Estimates, from a fitted model

# ML-estimated hardness [GPa]
O₇SiTa₂ (#12) is 10
CP₂S is 2.8
C₂CoMo₂Sc is 10
Cd₂Ge is 2.1
FSSc is 5.1
Ca2As is 3.2
Rb0.92Cs0.08F is 0.38
NbN₀.₈₈₂O₀.₀₉₈ is 18
Mn₂Sn₂Y is 2.9
Rh₂Te₃ is 3.3
EuO₆ (#221) is 2.7
Ca₂N₃NiYb is 7.0
ScRh₃B₀.₅₇C₀.₄₃ is 9
AlB₂Yb₂ is 6.2
Mg₀.₈₆Ca₀.₁₄O is 9
Hf₀.₁₇Ta₀.₈₃B₂ (#191) is 25
FeSbTl is 1.8
OsSi₂ is 14
CrCuFeNiSe is 2.8
CeIrSb₄Si₂ is 4.8
Br₈Cl₃Pt₂Rb₇ is 0.67
Gd₅In₃S₁₂ is 3.1
Br₂HgO₆ is 1.5
Ti0.16Nb0.84C is 30
Ca₂Sb₅Sn is 2.0
Dy₂O₅SrZn is 8
GaBW is 13
BaDyCuS3 is 2.8
GdSb₂ is 2.7
SmCr₀.₈₇₈₈Mo₀.₀₂₇₂Ge₃ is 5.2
Fe₂N₂Sr (#139) is 6.5
CrCoAg is 2.6